A fitted model's guesses for real and hypothetical materials (not simulated directly):

| compound | symmetry | case | functional | remark | transition level ε(+/0) measured from the VBM [eV] |
|---|---|---|---|---|---|
| trigonal CrNaRbO4 | P31c, no. 159 | Cr self-interstitial (Cr_i) | ML-r²SCAN with HSE06 band edges | further charges may be stable | 3.5 |
| monoclinic TiCrO5 | Cc, no. 9 | O self-interstitial (O_i) | ML-HSE06 hybrid DFT | further charges may be stable | 1.7 |
| Sr4As2O | I4/mmm | C on As's site | ML-HSE06 hybrid DFT | further charges may be stable | 0.5 |
| tetragonal SrClF | P4/nmm, no. 129 | O-for-F substitution (O_F) | ML-HSE06 hybrid DFT | further charges may be stable | 1.8 |
| trigonal SnCu2SiSe4 | P3_121, no. 152 | Ca-for-Si substitution (Ca_Si) | ML-r²SCAN+rVV10 with HSE06 band edges | further charges may be stable | 0.2 |
| MgZn2As2 | P42/nmc | Mg on As's site | ML-HSE06 hybrid DFT | further charges may be stable | 0.6 |
| Zn4Se3S | R3m | Li on Zn's site | ML-r²SCAN with HSE06 band edges | further charges may be stable | 0.0 |
| triclinic Hg2Zn2Ba2Sb2Te9 | P-1, no. 2 | Te-on-Hg antisite (Te_Hg) | ML-HSE06 hybrid DFT | further charges may be stable | 0.4 |
| tetragonal Al4C2SeS | I-4, no. 82 | B-for-C substitution (B_C) | ML-HSE06 hybrid DFT | further charges may be stable | 0.6 |
| monoclinic BaSe2 | C2/c, no. 15 | N-for-Se substitution (N_Se) | ML-DD-RSH-CAM | further charges may be stable | 1.0 |
| monoclinic Sc2Se3O10 | P2_1/c, no. 14 | N-for-O substitution (N_O) | ML-r²SCAN with HSE06 band edges | further charges may be stable | 1.7 |
| rhombohedral In2Ba2Te3 | R-3m, no. 166 | N-for-Te substitution (N_Te) | ML-HSE06 hybrid DFT | further charges may be stable | 0.1 |
| rhombohedral NiCoTiScAs2 | R3m, no. 160 | As-on-Co antisite (As_Co) | ML-HSE06 hybrid DFT | further charges may be stable | 0.9 |
| orthorhombic Ti2ZrPb3S9 | Pmm2, no. 25 | Ti-site vacancy (V_Ti) | ML-r²SCAN with HSE06 band edges | further charges may be stable | 0.1 |
| monoclinic Mo5Cu2MgO16 | C2, no. 5 | Au-for-Cu substitution (Au_Cu) | ML-HSE06 hybrid DFT | further charges may be stable | 0.6 |
| monoclinic Gd2CaSrS3O10 | P2_1, no. 4 | S-site vacancy (V_S) | ML-HSE06 hybrid DFT | further charges may be stable | 1.2 |
| Ba2Zr3O8 | C2/m | Nb on Zr's site | ML-HSE06 hybrid DFT | further charges may be stable | 4.1 |
| orthorhombic Al2GaP3 | Imm2, no. 44 | N-for-P substitution (N_P) | ML-r²SCAN with HSE06 band edges | further charges may be stable | 0.0 |
| MgAl2GeN4 | P1 | Al on Mg's site | ML-HSE06 hybrid DFT | further charges may be stable | 4.5 |
| Sr7SbPIr4O20 | P-1 | Sb on P's site | ML-r²SCAN with HSE06 band edges | further charges may be stable | 0.4 |
| tetragonal In2SiSe | I-42d, no. 122 | N-for-Si substitution (N_Si) | ML-DD-RSH-CAM | further charges may be stable | 1.0 |
| monoclinic Bi2Ca6AsP | P2_1/c, no. 14 | P-site vacancy (V_P) | ML-r²SCAN+rVV10 with HSE06 band edges | further charges may be stable | 1.4 |
| CsSi3BP4 | C2/m | P on Si's site | ML-HSE06 hybrid DFT | further charges may be stable | 1.5 |
| β-ZrNBr | - | vanadium-for-Zr substitution | ML-HSE06 hybrid DFT | further charges may be stable | 1.1 |